Approximate values from a learned model for possibly hypothetical materials (not calculations)

Compound	Symmetry	System	Method	Result
ScNi2Ge (11-20)	P63/mmc, No. 194	-	an ML model of the study of adsorption in HSE06 (starting from r²SCAN's structures)	HSE06 adsorption energy of NH3 -1.17 eV
BeSc2Se4 (100)	Fd-3m, No. 227	-	ML-RPBE	hydrogen adsorption energy calculated with the RPBE functional 0.61 eV
ordered Hg0.5Cd0.5S2 (011)	P21/c, No. 14	-	ML-RPBE	energy of adsorption of OH (GGA-RPBE) 0.97 eV
Mn3Ga (111)	Pm-3m, No. 221	-	ML-r²SCAN	r²SCAN adsorption energy of OH -1.12 eV
La3TiAl8	R3m	(01-18) surface	ML-RPBE	sulfur adsorption energy calculated with the RPBE functional -2.61 eV
Fe3N (triiron nitride)	P4mm, No. 99	(100) facet	ML-r²SCAN	F adsorption energy (r2SCAN) -1.27 eV
YIr3Sc (001)	I4mm, No. 107	-	ML-RPBE	energy of adsorption of OOH (GGA-RPBE) 2.11 eV
Pr2AgIrSi2 (001)	P-4m2, No. 115	-	ML-RPBE	chlorine adsorption energy calculated with the RPBE functional -2.17 eV
Cr3Si4 (112)	Immm, No. 71	-	an ML model of the study of adsorption in HSE06 (starting from r²SCAN's structures)	HSE06 adsorption energy of H -0.35 eV
MgIr3 (111)	Pm-3m, No. 221	-	ML-r²SCAN	r²SCAN adsorption energy of CO -2.48 eV
Sc3Si (100)	P42/n, No. 86	-	ML-RPBE	nitrogen adsorption energy calculated with the RPBE functional -3.11 eV
InPN2 (10-10)	P63/mmc, No. 194	-	ML-RPBE	oxygen adsorption energy calculated with the RPBE functional 0.54 eV